the YNiSb (110)/GdSb (110) [F-43m] interface was studied in ML-r2SCAN+rVV10 (remark: this method failed a lab check), where its W_sep equals 1.87 J m⁻².
the monoclinic Al2O3 (100)/Mg2NF (001) interface was studied in ML-r2SCAN+rVV10 (remark: this method failed a lab check), where its W_sep equals 1.63 J m⁻².
Within ML-r2SCAN+rVV10, the Li2O (111)/orthorhombic SrZnF4 (010) interface (remark: this method failed a lab check) is found to have a W_sep of 0.54 J m⁻².
the CeO2 (110)/CuGaS2 (101) interface was studied in ML-r2SCAN+rVV10 (remark: this method failed a lab check), where its W_sep equals 0.91 J m⁻².
the BaSi2O5 (100)/Ca2ZnN2 (001) interface was studied in ML-r2SCAN+rVV10 (remark: this method failed a lab check), where its W_sep equals 0.72 J m⁻².
Within ML-r2SCAN+rVV10, the WN (10-12)/Ba2Nb5O9 (001) interface (remark: this method failed a lab check) is found to have a W_sep of 2.87 J m⁻².
R32 Ni3S2(10-11) on Fm-3m Cu(111) was studied in ML-r2SCAN+rVV10 (remark: this method failed a lab check), where its W_sep equals 1.94 J m⁻².
Within ML-r2SCAN+rVV10, P2/c InTaO4(010) on P212121 BaGeO3(001) (remark: this method failed a lab check) is found to have a W_sep of 1.11 J m⁻².
Within ML-r2SCAN+rVV10, the AgInSe2 (110)/Ca2Al2O5 (010) interface (remark: this method failed a lab check) is found to have a W_sep of 1.11 J m⁻².
Within ML-r2SCAN+rVV10, the ZnSe (110)/6H SiC (0001)B interface (remark: this method failed a lab check) is found to have a W_sep of 1.54 J m⁻².
Within ML-r2SCAN+rVV10, the La2SiO5 (010)/Ba5Ta4O15 (0001) interface (remark: this method failed a lab check) is found to have a W_sep of 0.87 J m⁻².
the SrS2 (112)/ZrOS (110) interface was studied in ML-r2SCAN+rVV10 (remark: this method failed a lab check), where its W_sep equals 1.12 J m⁻².
Within ML-r2SCAN+rVV10, the Fe2O3 (01-12)/BaNb7O9 (001) interface (remark: this method failed a lab check) is found to have a W_sep of 2.24 J m⁻².
the Mg (0001)/cubic C (100) interface was studied in ML-r2SCAN+rVV10 (remark: this method failed a lab check), where its W_sep equals 3.28 J m⁻².
Pnma Sb2S3(100) on P63/mmc InSe(0001) was studied in ML-r2SCAN+rVV10 (remark: this method failed a lab check), where its W_sep equals 0.19 J m⁻².
Within ML-r2SCAN+rVV10, the Y2Ti2O7 (110)/Sb2S3 (100) interface (remark: this method failed a lab check) is found to have a W_sep of 0.43 J m⁻².
Within ML-r2SCAN+rVV10, the TaAs2 (20-1)/cubic CdS (111)B interface, lattice match 2 (remark: this method failed a lab check) is found to have a W_sep of 0.96 J m⁻².
Within ML-r2SCAN+rVV10, the Nb3Pt (100)/Co2FeAl (100) interface (remark: this method failed a lab check) is found to have a W_sep of 5.24 J m⁻².
Within ML-r2SCAN+rVV10, the LaH2 (111)/Hf3Si2 (100) interface (remark: this method failed a lab check) is found to have a W_sep of 1.98 J m⁻².
P21/c SrBiO3(10-1) on Pm-3m TlCl(110) was studied in ML-r2SCAN+rVV10 (remark: this method failed a lab check), where its W_sep equals 0.88 J m⁻².
Fm-3m Au(100) on Pnma SnSe(100) was studied in ML-r2SCAN+rVV10 (remark: this method failed a lab check), where its W_sep equals 0.99 J m⁻².
Within ML-r2SCAN+rVV10, the cubic La (111)/hexagonal MoTe2 (0001) interface (remark: this method failed a lab check) is found to have a W_sep of 1.20 J m⁻².
the TaS2 (0001)/Tl2PtCl6 (111) interface was studied in ML-r2SCAN+rVV10 (remark: this method failed a lab check), where its W_sep equals 0.27 J m⁻².
Within ML-r2SCAN+rVV10, the SiO2 (001) [I-42d]/Cu3Sn (001) interface (remark: this method failed a lab check) is found to have a W_sep of 1.40 J m⁻².